Surrogate-model predictions

Calculations on the Sr_{Hf}-Naᵢ associate in ferroelectric orthorhombic hafnia with ML-predicted HSE06 (remark: shallow levels aren't counted) yield an E(−/3−) - E_VBM of 5.79 eV.

With estimated HSE06, we obtain for H on C's site next to Ti on Si's site in 4H-SiC (P63mc) (remark: shallow levels aren't counted) an E_CBM - E(+/0) of 2.57 eV.